According to ML-r2SCAN, MgV2NiO4 (space group P21/c) has a modulus of elasticity in shear of 103 GPa.